Surrogate-model predictions

Formula; Symmetry; System; Theory; Remark; Result
3C-silicon carbide; -; defect pair of an Al substitutional on Si and the vanadium interstitial; ML-estimated HSE06; -; binding energy of the complex for neutral defects (positive if bound) 2.63 eV
monoclinic hafnia; -; defect pair of a N substitutional on O and a N substitutional on O; ML-HSE06; shallow levels aren't counted; (+/2-) defect level above the top of the valence band 2.59 eV
rutile TiO2; P42/mnm; Fe on Ti's site next to Lu on Ti's site; surrogate HSE06; -; binding energy of the complex for (Fe_Ti-Lu_Ti)⁰ from Fe_Ti⁺ + Lu_Ti⁻ (positive if bound) 0.18 eV
wurtzite GaN; P63mc; Y on Ga's site next to interstitial Li; estimated HSE06; -; binding energy of the complex for Fermi level in the middle of the gap (positive if bound) 0.11 eV
aluminum nitride; -; defect pair of a B substitutional on Al and the vanadium interstitial; surrogate HSE06; -; binding energy of the complex for neutral defects (positive if bound) 1.22 eV
α-quartz silicon dioxide; P3221; interstitial H diffusion, singly positive; ML-estimated r²SCAN; -; migration barrier 0.46 eV
α-Al2O3; R-3c; La on Al's site next to Mn on Al's site; ML-predicted HSE06; -; binding energy of the complex for (La_Al-Mn_Al)²⁻ from La_Al⁰ + Mn_Al²⁻ (positive if bound) 0.45 eV
β-gallium(III) oxide; C2/m; interstitial Pd diffusion, net charge +4; estimated HSE06; -; migration barrier 1.34 eV